Surrogate-model predictions

| formula | symmetry | system | theory | remark | thermodynamic charge transition level (+1/0) from the valence band [eV] |
|---|---|---|---|---|---|
| HfO2 | Pca21 | one Ti atom in place of a host Hf atom immediately neighbouring the H interstitial | ML-HSE06 | shallow levels aren't counted | 3.44 |